Estimated by a model fitted to DFT

Task: estimate the surrogate r2SCAN+rVV10 result for the Cmc21 Ca3Ti2O7(100)/Fm-3m Ar(100) interface.
Answer: work of separation W_sep 0.2 J m-2

Q: What does surrogate r2SCAN+rVV10 give for R3m InSe(0001) on C2/m Lu2Si2O7(010)?
A: The work of separation W_sep is 0.4 J m-2.

Task: estimate the surrogate r2SCAN+rVV10 result for the Fm-3m HfN(100)/I-42d AgAlTe2(103) interface (remark: this method failed a lab check: work of separation).
Answer: work of separation W_sep 1.3 J m-2

Task: estimate the surrogate r2SCAN+rVV10 result for the R-3m CdCN2(01-12)/Pnma AlO2H(100) interface.
Answer: work of separation W_sep 0.5 J m-2

Task: estimate the surrogate r2SCAN+rVV10 result for the Fm-3m Rh2P(110)/R-3m YOF(0001) interface (remark: this method failed a lab check: work of separation).
Answer: work of separation W_sep 0.4 J m-2

Q: What does surrogate r2SCAN+rVV10 give for the P-6m2 WN(10-10)/F-43m CdTe(100) interface (remark: this method failed a lab check: work of separation)?
A: The work of separation W_sep is 0.4 J m-2.

Task: estimate the surrogate r2SCAN+rVV10 result for the Fm-3m LiH(100)/Fm-3m Tl2PtCl6(111) interface.
Answer: work of separation W_sep 0.5 J m-2

Task: estimate the surrogate r2SCAN+rVV10 result for the P42/nmc HgI2(001)/I-42m Cu2CdSnTe4(001) interface.
Answer: work of separation W_sep 0.3 J m-2

Task: estimate the surrogate r2SCAN+rVV10 result for the Pm-3m PdCu3(110)/Pna21 BeSiN2(010) interface (remark: this method failed a lab check: work of separation).
Answer: work of separation W_sep 2.1 J m-2

Q: What does surrogate r2SCAN+rVV10 give for C2/m Ni3Sn4(001) on I4/mmm Ca4As2O(001) (remark: this method failed a lab check: work of separation)?
A: The work of separation W_sep is 1 J m-2.

Q: What does surrogate r2SCAN+rVV10 give for the R3m NiS(10-11)/P42/ncm AuBr(001) interface (remark: this method failed a lab check: work of separation)?
A: The work of separation W_sep is 0.2 J m-2.

Task: estimate the surrogate r2SCAN+rVV10 result for the P2/c YTaO4(001)/F-43m AlAs(110) interface.
Answer: work of separation W_sep 1.3 J m-2

Task: estimate the surrogate r2SCAN+rVV10 result for the Zr(0001)–C(110) (diamond type) interface (remark: this method failed its lab check).
Answer: work of separation W_sep 5.7 J m-2

Q: What does surrogate r2SCAN+rVV10 give for the Fm-3m TiC(100)/Pmn21 AgCd2GaS4(100) interface (remark: this method failed a lab check: work of separation)?
A: The work of separation W_sep is 0.8 J m-2.

Q: What does surrogate r2SCAN+rVV10 give for the Fd-3m Si(100)/I-42d ZnSnP2(100) interface?
A: The work of separation W_sep is 1.6 J m-2.

Q: What does surrogate r2SCAN+rVV10 give for the P63/mmc Ta3AlC2(0001)/R-3 SbI3(01-12) interface (remark: this method failed a lab check: work of separation)?
A: The work of separation W_sep is 2.3 J m-2.